Surrogate-model predictions

Compound	Functional	Remark	Work of separation [J m⁻²]
film of ZrW2(100) on NdCd(100)	estimated r2SCAN+rVV10	-	3.9
film of BaCO3(001) on 4H SiC(0001)B	estimated r2SCAN+rVV10	-	1.4
film of Ir2P(111) on Mo3Si(111)	estimated r2SCAN+rVV10	-	5.1
film of NbB2(10-11) on HfC(100)	estimated r2SCAN+rVV10	-	2.4
Na(110)/WC-terminated W2C(110)	estimated r2SCAN+rVV10	this method has passed no lab check, and failed one on pairs that react	1.5
film of TmIn3(100) on YF3(010)	estimated r2SCAN+rVV10	this method failed a lab check: work of separation	0.6
Fm-3m CeO2(111) on I-42d SiO2(101)	estimated r2SCAN+rVV10	-	2.2
film of Ti5Te4(100) on TiO2(110) [P42/mnm]	estimated r2SCAN+rVV10	this method failed a lab check: work of separation	0.5
Fm-3m Ag(100) on I4/mcm Ta5Ge3(110)	estimated r2SCAN+rVV10	-	2.6
film of Gd2BiO2(001) on Pd4S(001)	estimated r2SCAN+rVV10	-	3.4
film of ScAs(100) on KErS2(10-14)	estimated r2SCAN+rVV10	this method failed a lab check: work of separation	0.5
film of Zr2InN(0001) on Si(111)	estimated r2SCAN+rVV10	this method failed a lab check: work of separation	3.6
film of VP(10-10) on Ti3O(10-11)	estimated r2SCAN+rVV10	-	3.4
film of RuIn3(101) on BaZnF4(010)	estimated r2SCAN+rVV10	-	0.5
film of SrHg(110) on YGe(010)	estimated r2SCAN+rVV10	-	1.4
film of ZrTe(10-11) on PdTe2(0001)	estimated r2SCAN+rVV10	-	1.9